At the ML model of the study of a defect (r2SCAN, against HSE06's band edges) level, Te_Sb in Ag₃SbS₄ in Pmn2₁, no. 31 (remark: further charges may be stable) shows a defect's formation energy in mid-gap, under the growth that favours it of 0.89 eV.